Compound & Space group & Theory & Bulk modulus [GPa] \\
\hline
Ac$_4$Si$_2$PO$_8$Br & P2$_1$/m & ML-r²SCAN+rVV10 & 90 \\
Gd$_2$W$_3$Se$_7$O$_{23}$ & Pmn2$_1$ & ML-r²SCAN+rVV10 & 46.3 \\
C8H4Cl2AgN2S4 & C2/m & ML-r²SCAN+rVV10 & 17.3 \\
RbSi$_3$BP$_4$ & P2$_1$/m & ML-r2SCAN & 32.5 \\